Within ML-r²SCAN+rVV10 with HSE06 band edges, the lead(111) (Fm-3m)/magnesium stannide (110) (Fm-3m) interface (remark: this method failed a lab check) is found to have an n-type SBH of 0.13 eV.
Within ML-r²SCAN+rVV10 with HSE06 band edges, Fm-3m DyH2(110) on P-4m2 AlInP2(112) [zincblende (110)] (remark: this method failed a lab check; 4f levels left out) is found to have an n-type SBH of 0.76 eV.
Within ML-r²SCAN+rVV10 with HSE06 band edges, the Ta2GaC(0001) (P6_3/mmc)/sodium hydride (100) (Fm-3m) interface (remark: this method failed a lab check) is found to have an n-type SBH of 0.68 eV.
the Co2FeAl(111) (Fm-3m)/magnesium tantalate (100) (P4_2/mnm) interface was studied in ML-r²SCAN+rVV10 with HSE06 band edges (remark: this method failed a lab check), where its n-type SBH equals 0.67 eV.
Within ML-r²SCAN+rVV10 with HSE06 band edges, the titanium trialuminide (112) (I4/mmm)/yttrium oxyfluoride (0001) (R-3m) interface (remark: this method failed a lab check) is found to have an n-type SBH of 2.21 eV.
Within ML-r²SCAN+rVV10 with HSE06 band edges, the tantalum(110) (Im-3m)/barium telluride (100) (Fm-3m) interface (remark: this method failed a lab check) is found to have an n-type SBH of 0.05 eV.
Within ML-r²SCAN+rVV10 with HSE06 band edges, the TbHg(100) (Pm-3m)/InGaO3(11-20) (P6_3/mmc) interface (remark: this method failed a lab check; 4f levels left out) is found to have an n-type SBH of -0.33 eV.
Within ML-r²SCAN+rVV10 with HSE06 band edges, Pm-3m TmIn3(111) on P63mc ZnO(11-20) (remark: this method failed a lab check; 4f levels left out) is found to have an n-type SBH of -0.04 eV.
I41md NbAs(101) on R-3m Bi2Se3(0001) was studied in ML-r²SCAN+rVV10 with HSE06 band edges (remark: this method failed a lab check), where its n-type SBH equals -0.61 eV.
the iridium monosilicide (011) (Pnma)/silicon nitride (10-10) (P6_3/m) interface was studied in ML-r²SCAN+rVV10 with HSE06 band edges (remark: this method failed a lab check), where its n-type SBH equals 3.81 eV.
Fm-3m CoSi2(110) on I4/mmm BaO2(001) was studied in ML-r²SCAN+rVV10 with HSE06 band edges (remark: this method failed a lab check), where its n-type SBH equals 3.03 eV.
Within ML-r²SCAN+rVV10 with HSE06 band edges, the platinum(110) (Fm-3m)/SiC2N4(111) (Pn-3m) interface (remark: this method failed a lab check) is found to have an n-type SBH of 3.37 eV.
Within ML-r²SCAN+rVV10 with HSE06 band edges, I4/mcm Cr5B3(112) on Cmce O(010) (remark: this method failed a lab check) is found to have an n-type SBH of 1.36 eV.
the cobalt monosilicide (111) (P2_13)/indium(I) iodide (010) (Cmcm) interface was studied in ML-r²SCAN+rVV10 with HSE06 band edges (remark: this method failed a lab check), where its n-type SBH equals 0.72 eV.
the ruthenium(0001) (P6_3/mmc)/strontium fluoride (110) (Fm-3m) interface, lattice match 4 was studied in ML-r²SCAN+rVV10 with HSE06 band edges (remark: this method failed a lab check), where its n-type SBH equals 3.43 eV.
Within ML-r²SCAN+rVV10 with HSE06 band edges, the dimolybdenum carbide (010) (Pbcn)/Cu2CdSiSe4(110) (Pmn2_1) interface (remark: this method failed a lab check) is found to have an n-type SBH of 0.51 eV.
the platinum silicide (101) (Pnma)/gallium arsenide (110) (F-43m) interface was studied in ML-r²SCAN+rVV10 with HSE06 band edges (remark: this method failed a lab check), where its n-type SBH equals 0.80 eV.
Within ML-r²SCAN+rVV10 with HSE06 band edges, the chromium monoboride (010) (Cmcm)/Cu2CdSiSe4(110) (Pmn2_1) interface (remark: this method failed a lab check) is found to have an n-type SBH of 0.53 eV.
Within ML-r²SCAN+rVV10 with HSE06 band edges, the nickel disilicide (110) (Fm-3m)/lead sesquioxide (100) (P2_1/c) interface (remark: this method failed a lab check) is found to have an n-type SBH of 0.53 eV.
Fm-3m NiSi2(110) on C2/c Ta2O5(110) was studied in ML-r²SCAN+rVV10 with HSE06 band edges (remark: this method failed a lab check), where its n-type SBH equals 1.36 eV.
Within ML-r²SCAN+rVV10 with HSE06 band edges, the iron palladium (001) (P4/mmm)/cesium fluoride (100) (Fm-3m) interface (remark: this method failed a lab check) is found to have an n-type SBH of 2.68 eV.
the tantalum nitride (100) (Fm-3m)/boron phosphate (100) (I-4) interface was studied in ML-r²SCAN+rVV10 with HSE06 band edges (remark: this method failed a lab check), where its n-type SBH equals 3.14 eV.
Within ML-r²SCAN+rVV10 with HSE06 band edges, Im-3m W(110) on Ia-3 Dy2O3(110) (remark: this method failed a lab check; 4f levels left out) is found to have an n-type SBH of 1.50 eV.
the PdHg(101) (P4/mmm)/Y3TaO7(110) (C222_1) interface was studied in ML-r²SCAN+rVV10 with HSE06 band edges (remark: this method failed a lab check), where its n-type SBH equals 1.89 eV.
Within ML-r²SCAN+rVV10 with HSE06 band edges, Pnnm CrB4(101) on R-3m RbErS2(0001) (remark: this method failed a lab check; 4f levels left out) is found to have an n-type SBH of 2.94 eV.
the nickel arsenide (10-10) (P6_3/mmc)/barium hexafluorostannate (01-12) (R-3) interface was studied in ML-r²SCAN+rVV10 with HSE06 band edges (remark: this method failed a lab check), where its n-type SBH equals 1.90 eV.
the vanadium(110) (Im-3m)/zinc telluride (100) (F-43m) interface was studied in ML-r²SCAN+rVV10 with HSE06 band edges (remark: this method failed a lab check), where its n-type SBH equals 1.27 eV.
Pm-3m ZrRu(110) on P213 ZrOS(110) was studied in ML-r²SCAN+rVV10 with HSE06 band edges (remark: this method failed a lab check), where its n-type SBH equals 0.67 eV.
Within ML-r²SCAN+rVV10 with HSE06 band edges, the Pd7Se4(110) (P2_12_12)/barium oxide (100) (Fm-3m) interface, lattice match 2 (remark: this method failed a lab check) is found to have an n-type SBH of 1.70 eV.
P4/mmm TiAl(101) on F-43m CuI(110) was studied in ML-r²SCAN+rVV10 with HSE06 band edges (remark: this method failed a lab check), where its n-type SBH equals 1.26 eV.
Within ML-r²SCAN+rVV10 with HSE06 band edges, the pentatitanium trisilicide (10-10) (P6_3/mcm)/aluminum tetraoxycarbide (010) (Cmc2_1) interface, lattice match 2 (remark: this method failed a lab check) is found to have an n-type SBH of 1.40 eV.
Within ML-r²SCAN+rVV10 with HSE06 band edges, the TiAlN2(001) (P4/mmm) [rock salt (100)]/RbHoS2(10-14) (R-3m) interface (remark: this method failed a lab check; 4f levels left out) is found to have an n-type SBH of 0.18 eV.